Estimates, from a fitted model

One useful number: cubic EuAs12Ru4 (Im-3) has an ML-estimated θ_D of 298 K. One useful number: ScH3C3S6 has an ML-estimated shear modulus of 7.8 GPa. One useful number: RbBiF4 has an ML-estimated volume per atom of 16.97 Å³. One useful number: tetragonal SmAl2Pt2 (I4/mmm) has an ML-estimated lattice constant a of 4.787 Å. One useful number: Bi3.7La0.3Ti3O12 has an ML-estimated band-gap energy of 4.2 electronvolts. One useful number: Zr2.2Sn8.8Co2 has an ML-estimated indentation hardness of 2.3 GPa. One useful number: AgAl4 has an ML-estimated formation enthalpy of 0.00 eV/atom. One useful number: Cu1.95Zn0.2Cd0.8Sn0.37Si0.64Se4 has an ML-estimated band-gap energy of 1.4 electronvolts. One useful number: Al0.72O0.28 has an ML-estimated highest optical mode frequency of 500 cm⁻¹. One useful number: H4Rh4 has an ML-estimated electrical resistivity of 267 μΩ cm. One useful number: HoOBr (holmium oxide bromide) has an ML-estimated volume per atom of 20.1 Å³. One useful number: NbAl0.6Cu1.4 has an ML-estimated formation enthalpy of -0.24 eV/atom.